* KMoSbO5 (space group P2_1/c), (100) slab: ML-r2SCAN γ_surf 0.24 J m-2
* Hf2AsN2 (space group R-3m), (0001) surface: ML-r2SCAN γ_surf 0.53 J m-2